At the ML-HSE06 hybrid DFT level, melt-quenched amorphous Al₂₅.₇Sc₈.₂Si₅.₁O₆₁ (remark: a learned potential made the glass) shows an estimated electronic band gap taking tail states into account of 5.45 eV. At the ML-r²SCAN+rVV10 level, Nb₄Al₈Cu₃H₁₂N₁₂ (C2, #5) shows an estimated E_gap of 0.00 eV. According to ML-r²SCAN+rVV10 with HSE06 band edges, tetragonal V₃B₂(201) on top of InAlP₂(112) [P-4m2] [zincblende (110)] (remark: this method failed a lab check) has an n-type SBH of 0.77 eV. According to ML-r²SCAN+rVV10, melt-quenched amorphous zinc-silicon-antimony-selenium (9 at.% Zn, 5 at.% Si, 42 at.% Sb and 44 at.% Se) (remark: a learned potential made the glass) has an energy of formation of -0.20 eV/atom. According to ML-r2SCAN meta-GGA, Mn₂ZnN (P6₃/mmc, #194) has a bulk resistivity at room temperature of 62 μΩ·cm. According to ML-PBE0, Na₂RuTeO₆ (R3, #146) has a static dielectric constant of 9.5. According to ML-r2SCAN meta-GGA, amorphous B49Al25Si26 oxide (remark: a learned potential made the glass) has an ε(0) of 4.27. At the ML-r2SCAN meta-GGA level, Hf4Ru3Pd (Pmmm) shows an E_f of -0.77 eV/atom. At the ML-HSE06 hybrid DFT level, an As monovacancy in CaLaAsSe (R3m, #160) (remark: further charges may be stable) shows an ε(+1/0) − Ev of 1.30 eV. At the ML-r²SCAN+rVV10 level, Mg₂Zr₃TeH₄O₁₃ (C2/c, #15) shows an E_f of -2.50 eV/atom. According to ML-r²SCAN+rVV10, a dilute Au dopant in C (P6₃/mmc, #194) has a solution energy referenced to the solute's elemental chemical potential of 7.25 eV. According to ML-r²SCAN+rVV10, MgZn₃Se₄ (P-43m, #215) has a Tr(κL)/3 of the isotopically pure material at 300 K (BTE, r2SCAN functional) of 13.6 W/m-K.